Output of a DFT surrogate for real and hypothetical materials (not calculations).

Mn$_2$GeNbSe$_6$ (R-3m) | ML-r²SCAN+rVV10 | net magnetization: 0.37 T
Sm$_2$O$_2$(CN$_2$) (P-3m1), at T = 300 K | ML-DFT (r2SCAN) | four-phonon scattering as a percentage of all scattering of heat-carrying phonons: 15
SrY$_3$Te$_4$ (R-3m) | ML-r²SCAN+rVV10 | cohesive energy E$_c$: 4.8 eV/atom
Au$_3$SiTaTe$_4$ (P-43m) | ML-r²SCAN+rVV10 | bandgap calculated with spin–orbit coupling (SOC): 0.9 eV
Mg$_6$CaNiO$_8$ (P4/mmm) | ML-r²SCAN+U shifted to the HSE06 gap | n$_o$(589 nm): 1.8
CuTe(001)/TaN(10-10) [P-6m2] junction | ML-r²SCAN+rVV10 | junction contact potential: -0.8 eV
TlBaVO$_4$ (I4mm) | ML-r²SCAN shifted to the HSE06 gap | n$_o$(589 nm): 2.2
HfLiZnN (R-3m) | ML-DFT (r2SCAN) | E-modulus: 131 GPa
Mg$_3$MoS$_3$ (Cm) | ML-DFT (r2SCAN) | energy offset ΔE to the next same-spin valence band: 0.28 eV
La3RhTe (Cmcm) | ML-r²SCAN+rVV10 | density: 6.9 g/cm3
Li$_2$AgPb (F-43m) | ML-DFT (r2SCAN) | bare conduction-electron plasma energy E$_p$: 6.4 eV
In$_3$SbS$_4$ (Pnma), at T = 300 K | ML-r²SCAN+rVV10 | lattice contribution to the thermal diffusivity: 0.9 mm²/s